Estimates for ideal, clean interfaces

| crystal | method | remark | work of separation W_sep [J/m^2] |
|---|---|---|---|
| fcc Pb(111)/TiSi₂(010) (Cmcm) interface | ML-r2SCAN+rVV10 | - | 1.81 |
| fcc Al(100)/cubic Co₂MnSi(211) interface | ML-r2SCAN+rVV10 | - | 3.48 |
| AlB2-type ThNi₂(0001)/hexagonal NbSe₂(0001) interface | ML-r2SCAN+rVV10 | - | 2.44 |
| P4/nmm ZrSiSe(001) on Fd-3m PrPt2(100) | ML-r2SCAN+rVV10 | - | 1.23 |
| P63/mmc AuSn(10-10) on Cmcm Pd3Te2(021) | ML-r2SCAN+rVV10 | - | 1.74 |
| cubic PtAl(110)/orthorhombic Cr₃C₂(100) interface | ML-r2SCAN+rVV10 | - | 3.5 |
| hexagonal ZrNi₃(0001)/cubic FeRh(100) interface | ML-r2SCAN+rVV10 | - | 4.13 |
| γ′-Cu₃Al(100)/hcp Os(10-11) interface | ML-r2SCAN+rVV10 | - | 4.55 |
| Pm-3m YMg(110) on Pm-3m Sr3SnO(100) | ML-r2SCAN+rVV10 | - | 1.43 |
| tetragonal NbPd₃(112)/rhombohedral RbErS₂(10-14) interface | ML-r2SCAN+rVV10 | this method failed a lab check: work of separation | 1.24 |
| I4/mmm Cs2HgO2(001) on Fm-3m MgO(100) | ML-r2SCAN+rVV10 | - | 0.23 |
| Fm-3m Al(110) on I-42d ZnSiAs2(101) | ML-r2SCAN+rVV10 | this method failed a lab check: work of separation | 0.88 |